Surrogate-model predictions (not simulated directly).

BiCoRhO6 [P312]; ML-r²SCAN+U; minimum reflectance of the dip: 16.3 %
tetragonal Nd2BMo2 [I4/mmm, #139]; ML-r2SCAN meta-GGA; minimum reflectance of the dip: 50.3 %